Estimated by a model fitted to DFT

Compound	Functional	Remark	Work of separation [J/m²]
tetragonal Cu2ZnSnSe4(100) covered by cubic VN(100)	ML-r2SCAN+rVV10	this method failed a lab check: work of separation	0.8
Cd(0001) on CaO(001)	ML-r2SCAN+rVV10	this method failed a lab check: a work of adhesion's change between two substrates	0.63
Pm-3m HoHg(111) on Pm-3m TiRu(111)	ML-r2SCAN+rVV10	-	3.61
P4/mmm TaRu(110) on Cmcm CrB(111)	ML-r2SCAN+rVV10	-	4.88
bcc Cs(110) covered by tetragonal Mo2N(001)	ML-r2SCAN+rVV10	-	0.77
cubic perovskite RbGeI3(110) covered by tetragonal NaMgAs(101)	ML-r2SCAN+rVV10	-	0.25
tetragonal MgH2(100) covered by tetragonal MnAl(001)	ML-r2SCAN+rVV10	this method failed a lab check: work of separation	1.48
cubic HgF2(110) covered by Cu3Au-type VIr3(110)	ML-r2SCAN+rVV10	this method failed a lab check: work of separation	2.98
trigonal CaO2H2(0001) covered by orthorhombic Cu2ZnSiS4(010)	ML-r2SCAN+rVV10	-	0.29
orthorhombic InS(100) covered by cubic AlAs(110)	ML-r2SCAN+rVV10	-	0.53
F-43m AlP(110) on R-3m NaErS2(10-11)	ML-r2SCAN+rVV10	-	0.75
tetragonal Cu2HgGeS4(103) covered by hexagonal SrAg5(0001)	ML-r2SCAN+rVV10	this method failed a lab check: work of separation	1.46